These calculated values have been blurred a little, so none is exact.

The short answer is that the approximate DFT-r2SCAN highest transition-state energy among solute hops for the ruthenium–vacancy pair moving on the titanium sublattice in rock salt TiC (Fm3̄m) (remark: The search reached its limit of time before it had tried every likely hop, so a lower path is likelier than usual; The C atoms round a vacancy of Ti can bond to each other in many ways, of which a search meets only some) is about 5.4 eV.
What does approximate DFT-r2SCAN give for the work of separation W_sep without relaxation of the largely disordered Be₃Mo–Al₂O₃ interface, with 2 O/nm² at the interface (remark: a learned potential made the glass)? about 2.90 J m⁻².
Approximate DFT-HSE06 puts the complex binding energy (positive = bound) for neutral pair from neutral constituents for the silicon–fluorine complex (SiC–FC) in 4H-SiC (P6₃mc) at about 1.6 eV.
The value we adopt for the approximate r²SCAN+rVV10 with HSE06 band edges valence band offset of LaInO₃ with respect to Ge of a film of LaInO₃(100) [Pnma] on Ge(110) [Fd3̄m] is about -2.4 eV.
In this work, the migration barrier in the (0 0 1) plane for Agᵢ diffusion in rhombohedral TaLiO₃ (R3c, q = +2, unpaired electrons: 1) at the approximate DFT-r2SCAN level is about 1.6 eV.
The approximate DFT-r2SCAN functional places the band line-up shift (GaP minus Si) for N in place of Si at the interface of GaP on Si(001) (1.69×10¹⁴ per cm²) (remark: another sort of site lies lower) at about 0.0 eV.
For Al on Ga's site next to a vacancy of O in InGaZnO4 (P2/m, an ordered alloy), the approximate DFT-HSE06 metastable (+/0) CTL below the CBM is about 1.16 eV.
Density functional theory with approximate DFT-HSE06 puts the metastable (−/2−) CTL below the CBM for the hydrogen–oxygen complex (Hᵢ–O_N) in beta-Si₃N₄ (P6₃/m) at 0.30 eV.
The predicted relative energy of the most stable configuration found at 4.3 Å separation (q = 0, closest pair set to zero) for Hf on In's site next to N on O's site in bixbyite In2O3 (Ia-3), using approximate DFT-r2SCAN, is 0.09 eV.
For a system consisting of an YPt₃(100) [Pm3̄m]/ZnS(110) [F4̄3m] Schottky contact (remark: this method failed a lab check: a barrier's change between two metals on one substrate), the approximate r²SCAN+rVV10 with HSE06 band edges Schottky barrier Φ_n is 1.7 eV.
With the approximate DFT-HSE06 functional, the complex binding energy (positive = bound) for p-type limit, E_F = E_v for the indium–indium complex (InZn–InZn) in wurtzite ZnO (P6₃mc) works out to about -0.68 eV.
Our approximate DFT-r2SCAN estimate of the partition energy in In₀.₅Ga₀.₅As relative to InP for the B-on-Ga or B-on-In substitutional defect at the interface of In₀.₅Ga₀.₅As on (001) InP (1.43 × 10¹⁴ atoms per square centimeter) is 0.11 eV.
Method: approximate DFT-r2SCAN; property: highest transition-state energy among solute hops; structure: Sc migration by the vacancy mechanism in ZnTe (F-43m, zinc-blende, on Zn's site, paired with a vacancy of Zn, charge -1); value: 1.2 eV.
